ML estimates for known or invented materials (not calculations)

[ML-r²SCAN+rVV10] FrTaSeS(11-20) surface [P6_3mc]: ionization energy = 2.62 eV
[ML-DFT (r2SCAN)] Sn2AgBr3(0 1 0) surface [P2_1/m]: ionization energy = 5.61 eV
[ML-DFT (r2SCAN)] HoSeBr(1 1 1) surface [Pmmn] (remark: 4f levels left out): ionization energy = 6.36 eV
[ML-DFT (r2SCAN)] BaSi(BO3)2(10-14) surface [R-3]: ionization energy = 6.28 eV
[ML-r²SCAN+rVV10] Ga2Sb2HF [Pmn21], (010) surface: ionization energy = 5.43 eV
[ML-r²SCAN+rVV10] H2SiCO(0 1 0) surface [Cmc2_1]: ionization energy = 5.23 eV
[ML-DFT (r2SCAN)] Ba2(SO4)2·H2O(01-12) surface [P3_121]: ionization energy = 6.74 eV
[ML-DFT (r2SCAN)] NaLi5Cu4Be5Bi4SiS20(1 0 0) surface [I-4]: ionization energy = 5.57 eV
[ML-r²SCAN+U] FePtInO5(11-20) surface [R3m]: ionization energy = 6.11 eV
[ML-DFT (r2SCAN)] BaLa2O4(1 9 0) surface [C2/c]: ionization energy = 4.21 eV
[ML-DFT (r2SCAN)] TiGe4O10(-1 1 2) surface [P-1]: ionization energy = 8.06 eV
[ML-r²SCAN+U] Ni15RhGe8O32(1 1 -1) surface [P-1]: ionization energy = 4.95 eV
[ML-DFT (r2SCAN)] TlMoO4(10-12) surface [P-3m1]: ionization energy = 7.43 eV
[ML-DFT (r2SCAN)] NaSrGeTaO6(1 1 0) surface [F-43m]: ionization energy = 6.74 eV
[ML-DFT (r2SCAN)] LiV4O10F [P41212], (100) surface: ionization energy = 8.26 eV
[ML-DFT (r2SCAN)] BiBrF2(0001) surface [R-3m]: ionization energy = 7.84 eV
[ML-r²SCAN+rVV10] Al5As3S3(4 0 -3) surface [Cm]: ionization energy = 6.06 eV
[ML-DFT (r2SCAN)] Fr7Cu4AgBi4Cl24(1 1 1) surface [Fm-3m]: ionization energy = 4.72 eV
[ML-r²SCAN+U] LiFeGeO4(0 1 1) surface [C222_1]: ionization energy = 6.63 eV
[ML-r²SCAN+rVV10] cesium nonachlorodibismuthate(20-21) surface [P-3m1]: ionization energy = 6.51 eV
[ML-DFT (r2SCAN)] Lu2MgTe4(1 2 1) surface [Pnma]: ionization energy = 5.56 eV
[ML-r²SCAN+D4] AgBiBr4(1 0 0) surface [P2/c]: ionization energy = 6.66 eV
[ML-DFT (r2SCAN)] Cd2BeO3(1 1 2) surface [P-4m2]: ionization energy = 5.78 eV
[ML-DFT (r2SCAN)] BaSeO4 [P21/c], (100) surface: ionization energy = 6.71 eV
[ML-DFT (r2SCAN)] LiAsN2(0 1 0) surface [F222]: ionization energy = 5.80 eV
[ML-r²SCAN+rVV10] RbCsMoSe4(1 0 0) surface [I-4]: ionization energy = 5.56 eV
[ML-DFT (r2SCAN)] trisodium phosphate(1 0 0) surface [P-43n]: ionization energy = 4.89 eV
[ML-DFT (r2SCAN)] Sc2SnSe5(1 0 0) surface [C2/m]: ionization energy = 6.05 eV
[ML-DFT (r2SCAN)] Li4AgF5 [Immm], (010) surface: ionization energy = 5.34 eV
[ML-DFT (r2SCAN)] SrNiO2(1 0 -2) surface [C2/c]: ionization energy = 3.21 eV
[ML-DFT (r2SCAN)] strontium tetraborate(1 2 0) surface [Pmn2_1]: ionization energy = 6.34 eV
[ML-r²SCAN+rVV10] Sr2CeZnS5(1 1 0) surface [Cmc2_1]: ionization energy = 5.43 eV